ML-r²SCAN+rVV10 gives Se10H9NO6Zn (space group P-1, No. 2) a longitudinal elastic wave velocity (v_l) of 2.8 km s⁻¹. ML-r2SCAN gives Y3IrSi3 (space group Cmcm, No. 63) a longitudinal elastic wave velocity (v_l) of 5.7 km s⁻¹. ML-r2SCAN gives Ca3CO (space group Pm-3m, No. 221) a longitudinal elastic wave velocity (v_l) of 7.6 km s⁻¹. ML-r2SCAN predicts that Mn5Cu7 (space group P-62c, No. 190) has a longitudinal elastic wave velocity (v_l) of 5.0 km s⁻¹.